To the reader: each result here is what a machine-learned model estimates the named functional would give, not a calculation or measurement. Some random noise has been added.

Q: What is the estimated r2SCAN+rVV10 relaxed separation energy per unit area for the Re(0001)/rock salt-type TiC(110) boundary decorated with 5.3e14 S atoms per square centimetre (remark: this method has passed no lab check, and failed one on pairs that react)? A: about 2.29 J/m².
For a layer of Cu(111) on a substrate of Ti-ended TiB2(0001) (aluminium diboride structure) with 9.8e14 Cr atoms per square centimetre sandwiched between them (remark: not checked against measurements), the film-substrate work of separation (including relaxation, with the impurity remaining on the surface where it is more stable) at the estimated r2SCAN level of theory is 3.1 J/m².
Within estimated r2SCAN+rVV10, the impurity-modified work of separation for the W(110)/Ti-ended Ti5Si3(0001) (Mn5Si3 structure) interface with 2.1 H atoms per square nanometre (remark: this method has passed no lab check, and failed one on pairs that react) comes to 3.4 J/m2.
Property: interfacial work of separation (both surfaces relaxed, impurity retained by the one that binds it more strongly); system: the W(110)/rock salt-type NaF(001) interface after the addition of 9.6e14 atoms/cm² of F (remark: not checked against measurements); estimated r2SCAN value: 0.3 J/m².
With estimated r2SCAN, the relaxed separation energy per unit area for In(101) on YF3(111) (β-YF3 structure) with F at 2.5 atoms per nm² where the two meet (remark: not checked against measurements) is 0.71 J/m2.
For Ag(111) bonded to Pd2Si(10-11) (Fe2P structure) with 0.58 ML of B in between (remark: this method has passed no lab check, and failed one on pairs that react), the estimated r2SCAN+rVV10 relaxed interfacial work of separation is 1.8 J/m2.
At the estimated r2SCAN+rVV10 level, the relaxed separation work (lower of the values for leaving the impurity on the film or on the substrate) for a film of Bi(0001) on Ta-ended aluminium diboride-type TaB2(0001) with O at a dose of 2.4e14 cm^-2 at the interface (remark: this method has passed no lab check, and failed one on pairs that react) is 1.61 J/m2.
Here the relaxed work of adhesion for a film of Na(110) on N-ended ε-TaN-type TaN(11-21) with 12.4 atoms/nm² of S at the interface (remark: this method has passed no lab check, and failed one on pairs that react) is given by estimated r2SCAN+rVV10 as 0.9 J/m2.
Estimated r2SCAN puts the film-substrate work of separation (including relaxation, with the impurity remaining on the surface where it is more stable) for Ti-ended aluminium diboride-type TiB2(0001) coated with Au(111), with 9.0e14 Mn atoms per square centimetre at the boundary (remark: not checked against measurements) at 3.4 J/m².
